ML-r²SCAN with hybrid band edges gives the In0.6Si0.4O1.46N0.16/GaN interface (remark: a learned potential made the glass; this method failed a lab check) an electron barrier of -0.22 eV. ML-HSE06+D3 predicts that a neutral S vacancy in SrMgS2 (R-3m) (S-rich) has a defect formation energy of 4.99 eV.